Machine-learning estimates, not calculations

* CaPdF6 (01-12) on a KMgH3 (110) substrate: ML-r²SCAN+rVV10 work of separation 1.18 J/m²
* Pnma SrCO3(001) on P4mm BaTiO3(110): ML-r²SCAN+rVV10 work of separation 0.83 J/m²
* Pd2Si (0001) on a SrTl (111) substrate: ML-r²SCAN+rVV10 work of separation 2.06 J/m²
* LuRh2 (110) on a Bi2Ru2O7 (110) substrate: ML-r²SCAN+rVV10 work of separation 3.63 J/m²
* Y3Ge4 (001) on a FePt (001) substrate: ML-r²SCAN+rVV10 work of separation 3.37 J/m²
* Er (10-10) on a Dy2O3 (110) substrate: ML-r²SCAN+rVV10 (remark: this method failed a lab check: work of separation) work of separation 2.41 J/m²
* V3B2 (100) on a HfS2 (0001) substrate: ML-r²SCAN+rVV10 (remark: this method failed a lab check: work of separation) work of separation 1.84 J/m²
* KI (100) on a MgSe (100) substrate: ML-r²SCAN+rVV10 work of separation 0.25 J/m²
* NbAu2 (10-11) on a TiRu (100) substrate: ML-r²SCAN+rVV10 work of separation 3.78 J/m²
* P63/mmc MnBi(10-10) on Pnma Ca3SiO(110): ML-r²SCAN+rVV10 (remark: this method failed a lab check: work of separation) work of separation 1.08 J/m²
* ZrB2 (11-20) on a ScS (100) substrate: ML-r²SCAN+rVV10 work of separation 2.54 J/m²
* LaRh2 (111) on a MnPS3 (001) substrate: ML-r²SCAN+rVV10 (remark: this method failed a lab check: work of separation) work of separation 1.56 J/m²
* BaNb4O6 (001) on a TiO2 (100) (P42/mnm) substrate: ML-r²SCAN+rVV10 (remark: this method failed a lab check: work of separation) work of separation 1.22 J/m²
* Ru7B3 (0001) on a Bi4Se3 (0001) substrate: ML-r²SCAN+rVV10 work of separation 2.63 J/m²
* NbPd3 (101) on a Li3Sb (111) substrate: ML-r²SCAN+rVV10 (remark: this method failed a lab check: work of separation) work of separation 1.81 J/m²
* SnO2 (100) on a KLaO2 (0001) substrate: ML-r²SCAN+rVV10 work of separation 0.58 J/m²